Learned estimates of DFT results for real and hypothetical materials (not simulated directly):

[ML-DFT-r2SCAN] Pt2InGa3 in Pnma: Drude plasma frequency = 5.71 eV
[ML-DFT-r2SCAN] orthorhombic Sr4PtSi3 in Pmm2, No. 25: Drude plasma frequency = 2.55 eV
[ML-r²SCAN+rVV10] BaSrRhAs in Amm2: Drude plasma frequency = 0.64 eV
[ML-DFT-r2SCAN] tetragonal AlNiPtY2 in P4/nmm, No. 129: Drude plasma frequency = 3.73 eV
[ML-DFT-r2SCAN] orthorhombic Ca2PdGa5 in Cmcm, No. 63: Drude plasma frequency = 3.50 eV
[ML-r²SCAN+rVV10] La5BiSe4 in Immm: Drude plasma frequency = 4.17 eV
[ML-r²SCAN+rVV10] rhombohedral LaRh in R-3m, No. 166: Drude plasma frequency = 3.01 eV
[ML-DFT-r2SCAN] Hf7S8 in P-1: Drude plasma frequency = 2.74 eV